Predictions of a model fitted to DFT for known or invented materials (not calculations)

formula, symmetry, method, plasma frequency ωp [eV]
Mg3Ag4, "I4/mmm, #139", ML-r²SCAN, 7.79